- a-Mg0.51Ta0.49O1.74: ML-DFT (r2SCAN) (remark: a learned potential made the glass) static relative permittivity 15
- amorphous Al83Hf12Ti5 oxide: ML-DFT (r2SCAN) (remark: a learned potential made the glass) static relative permittivity 11
- amorphous Ge47Sb23Te10Se20: ML-DFT (r2SCAN) (remark: a learned potential made the glass) static relative permittivity 28
- a-Hf0.84Sr0.16Ox: ML-DFT (r2SCAN) (remark: a learned potential made the glass) static relative permittivity 18